At the ML-r2SCAN+rVV10 with HSE06 band edges level, N_S in tetragonal LaPS4 in I4_1/acd, No. 142 (remark: further charges may be stable) shows a (-/0) thermodynamic transition level above the valence band edge of 0.9 eV.

According to ML-DFT-HSE06, Al_Te in orthorhombic BaAl2Te2Se2 in Cccm, No. 66 (remark: further charges may be stable) has a (-/0) thermodynamic transition level above the valence band edge of 2.1 eV.

At the ML-r2SCAN+rVV10 with HSE06 band edges level, Ga vacancy in AgGaTeS in Cc (remark: further charges may be stable) shows a (-/0) thermodynamic transition level above the valence band edge of 0.5 eV.

According to ML-DD-RSH-CAM, Ge_As in tetragonal MgZnSi2As4 in I-4, No. 82 (remark: further charges may be stable) has a (-/0) thermodynamic transition level above the valence band edge of 0.7 eV.

At the ML-r2SCAN+rVV10 with HSE06 band edges level, N_Te in monoclinic Bi3InSn2Te8 in C2/m, No. 12 (remark: further charges may be stable) shows a (-/0) thermodynamic transition level above the valence band edge of 0.0 eV.

According to ML-DFT-HSE06, Ge_N in rhombohedral Sc2(CN2)3 (scandium carbodiimide) in R-3c, No. 167 (remark: further charges may be stable) has a (-/0) thermodynamic transition level above the valence band edge of 2.8 eV.

According to ML-DFT-HSE06, interstitial Br in FeHgSeBr in Pmma (remark: further charges may be stable) has a (-/0) thermodynamic transition level above the valence band edge of 1.0 eV.

At the ML-DFT-HSE06 level, Ca_i in tetragonal Ca3TiO5 in P4/mbm, No. 127 (remark: further charges may be stable) shows a (-/0) thermodynamic transition level above the valence band edge of 4.2 eV.

According to ML-DFT-HSE06, Al_Hf in orthorhombic HfSnO4 in Cmmm, No. 65 (remark: further charges may be stable) has a (-/0) thermodynamic transition level above the valence band edge of 0.7 eV.

According to ML-DFT-HSE06, Al_Si in orthorhombic Ca2Si2Hg2As3P3 in I2_12_12_1, No. 24 (remark: further charges may be stable) has a (-/0) thermodynamic transition level above the valence band edge of 0.0 eV.

At the ML-r2SCAN+rVV10 with HSE06 band edges level, Mg on Y's site in Y2Se3 in Fddd (remark: further charges may be stable) shows a (-/0) thermodynamic transition level above the valence band edge of 0.2 eV.

At the ML-r2SCAN with HSE06 band edges level, Ti_Al in monoclinic CaAlSiO4F in C2/c, No. 15 (remark: further charges may be stable) shows a (-/0) thermodynamic transition level above the valence band edge of 6.1 eV.

At the ML-r2SCAN with HSE06 band edges level, Ba_In in orthorhombic Ba2In2O5 (barium indate) in Ima2, No. 46 (remark: further charges may be stable) shows a (-/0) thermodynamic transition level above the valence band edge of 0.7 eV.

According to ML-r2SCAN with HSE06 band edges, N_Te in orthorhombic RuTe2 (ruthenium ditelluride) in Pnnm, No. 58 (remark: further charges may be stable) has a (-/0) thermodynamic transition level above the valence band edge of 0.5 eV.

At the ML-r2SCAN with HSE06 band edges level, C_N in orthorhombic BaSi6ON8 in Imm2, No. 44 (remark: further charges may be stable) shows a (-/0) thermodynamic transition level above the valence band edge of 1.8 eV.

At the ML-r2SCAN with HSE06 band edges level, Va_Br in tetragonal LaOBr (lanthanum oxybromide) in P4/nmm, No. 129 (remark: further charges may be stable) shows a (-/0) thermodynamic transition level above the valence band edge of 4.9 eV.

According to ML-r2SCAN+rVV10 with HSE06 band edges, Ga_Ge in monoclinic Cu2ZnGeTe3S in Cm, No. 8 (remark: further charges may be stable) has a (-/0) thermodynamic transition level above the valence band edge of 0.0 eV.

According to ML-DFT-HSE06, Va_O in orthorhombic HfZrO4 (HZO) in Cmmm, No. 65 (remark: further charges may be stable) has a (-/0) thermodynamic transition level above the valence band edge of 4.9 eV.

According to ML-DD-RSH-CAM, N_Te in rhombohedral Ge2TeSe in R3m, No. 160 (remark: further charges may be stable) has a (-/0) thermodynamic transition level above the valence band edge of 0.0 eV.

According to ML-r2SCAN+rVV10 with HSE06 band edges, Ti_Sn in rhombohedral SnS2 (tin(IV) sulfide) in R-3m, No. 166 (remark: further charges may be stable) has a (-/0) thermodynamic transition level above the valence band edge of 2.2 eV.

According to ML-r2SCAN with HSE06 band edges, K_Ba in rhombohedral BaAl2Sb2O7 in R32, No. 155 (remark: further charges may be stable) has a (-/0) thermodynamic transition level above the valence band edge of 1.0 eV.

According to ML-r2SCAN+rVV10 with HSE06 band edges, Va_Zn in monoclinic Zn7HgTe16 in Pc, No. 7 (remark: further charges may be stable) has a (-/0) thermodynamic transition level above the valence band edge of 0.2 eV.

According to ML-DD-RSH-CAM, Va_S in monoclinic Ag2Al2SeS3 in C2, No. 5 (remark: further charges may be stable) has a (-/0) thermodynamic transition level above the valence band edge of 3.0 eV.

At the ML-r2SCAN+rVV10 with HSE06 band edges level, P_Se in triclinic In3AsSe6 in P-1, No. 2 (remark: further charges may be stable) shows a (-/0) thermodynamic transition level above the valence band edge of 0.4 eV.

According to ML-DFT-HSE06, Na_Mg in monoclinic Mg2NbN3 in C2/c, No. 15 (remark: further charges may be stable) has a (-/0) thermodynamic transition level above the valence band edge of 0.0 eV.

According to ML-r2SCAN+rVV10 with HSE06 band edges, N_Te in chalcopyrite copper aluminum telluride (remark: further charges may be stable) has a (-/0) thermodynamic transition level above the valence band edge of 0.1 eV.

At the ML-r2SCAN with HSE06 band edges level, Li on Ca's site in Ca2PtSnO6 in P21/c (remark: further charges may be stable) shows a (-/0) thermodynamic transition level above the valence band edge of 0.5 eV.

According to ML-DD-RSH-CAM, Ge_As in chalcopyrite BeGeAs2 (remark: further charges may be stable) has a (-/0) thermodynamic transition level above the valence band edge of 0.3 eV.

According to ML-DFT-HSE06, Fe_Y in orthorhombic YB3O6 (yttrium metaborate) in Ibam, No. 72 (remark: further charges may be stable) has a (-/0) thermodynamic transition level above the valence band edge of 2.2 eV.

At the ML-r2SCAN with HSE06 band edges level, Sn on Ca's site in Ca2CuZn2P3 in P63/mmc (remark: further charges may be stable) shows a (-/0) thermodynamic transition level above the valence band edge of 0.6 eV.

According to ML-DFT-HSE06, N_O in tetragonal LaBiCu2O2Se2 in P4mm, No. 99 (remark: further charges may be stable) has a (-/0) thermodynamic transition level above the valence band edge of 0.0 eV.

According to ML-DFT-HSE06, Tb replacing Pd in palladium disulfide (PdS2) in I41/acd (remark: further charges may be stable; 4f levels left out) has a (-/0) thermodynamic transition level above the valence band edge of 1.1 eV.